Estimates, from a fitted model

Columns: ML-estimated elastic constant C44 [gigapascals]; ML-estimated melting point [kelvin]
Sm0.15Nd0.85 is 17.8 1192
ZrNb2 is 18.3 2038
Lu2GaCo is 43.5 1309
RbGd2 is 8.9 949
La2Pt2O7 is 75 1957
Ta3Ge6B8C2 is 95 1675
Nb0.99V0.01N1.06 is 120 2690
KAgSO4 is 10.9 903
NaSr4Sb3O12 [Im-3m, No. 229] is 71 1899
Lu2Ir2S7 is 49.7 1759
H3Si is 1.78 148
SeF6 is 2.46 154
Ti2B2O7 [Fd-3m, No. 227] is 73 1429
FeCoCu is 80 1380
Ti2Sc is 38.5 1677
Co3Si7 is 95 1560